Estimates for ideal, clean interfaces

surrogate r2SCAN+rVV10 gives LaSn₃(111)/LiH(100) (remark: this method failed a lab check: work of separation) an ideal work of separation of 0.4 J/m^2.
surrogate r2SCAN+rVV10 predicts that P63/mmc Ti(10-10) on Pmmn Ag3Sn(021) has an ideal work of separation of 3.3 J/m^2.
surrogate r2SCAN+rVV10 predicts that TaSi₂(101̄0)/Si(110) (remark: this method failed a lab check: work of separation) has an ideal work of separation of 2.9 J/m^2.
surrogate r2SCAN+rVV10 predicts that In(101)/Pd₂Ge(101̄0) has an ideal work of separation of 2.12 J/m^2.
surrogate r2SCAN+rVV10 gives WSi₂(001)/SnTe(100) (remark: this method failed a lab check: work of separation) an ideal work of separation of 1.56 J/m^2.
surrogate r2SCAN+rVV10 gives NaCl(001) with a Rh(111) overlayer (remark: this method failed a lab check: a work of adhesion's change between two substrates) an ideal work of separation of 0.51 J/m^2.
surrogate r2SCAN+rVV10 predicts that Fm-3m K2S(110) on Cmcm NaAlF4(010) has an ideal work of separation of 0.52 J/m^2.
surrogate r2SCAN+rVV10 predicts that Cu(100)/Ta₄N₅(001) has an ideal work of separation of 2.06 J/m^2.
surrogate r2SCAN+rVV10 predicts that PtIn₂(110)/NiB(010) has an ideal work of separation of 2.22 J/m^2.
surrogate r2SCAN+rVV10 predicts that PrMg(100)/Ti(101̄1) has an ideal work of separation of 2.57 J/m^2.
surrogate r2SCAN+rVV10 predicts that Fm-3m SrF2(110) on R-3m B(11-20) has an ideal work of separation of 1.16 J/m^2.
surrogate r2SCAN+rVV10 predicts that TiNiSn(110)/As₂Se₃(010) has an ideal work of separation of 1.58 J/m^2.
surrogate r2SCAN+rVV10 gives Ti₅Si₃(101̄0)/Th(100) an ideal work of separation of 2.83 J/m^2.
surrogate r2SCAN+rVV10 predicts that Ta₃B₂(111)/BaCO₃(100) (remark: this method failed a lab check: work of separation) has an ideal work of separation of 1.14 J/m^2.
surrogate r2SCAN+rVV10 gives Fm-3m LiH(100) on Cmc21 BaMgF4(010) an ideal work of separation of 0.56 J/m^2.
surrogate r2SCAN+rVV10 gives Cs₂GeF₆(110)/c-BN(110) an ideal work of separation of 0.38 J/m^2.